Within an ML model of the study of adsorption in HSE06 (starting from r²SCAN's structures), the (112) surface of Dy2TeO6 (space group P2) is found to have an adsorption energy of H by HSE06 of -1.7 eV.

Within ML-r²SCAN on a learned potential's paths, Mn vacancy hopping in Mn₃Rh (space group I4/mmm, no. 139) (path: the easiest) is found to have a migration barrier of 0.8 eV.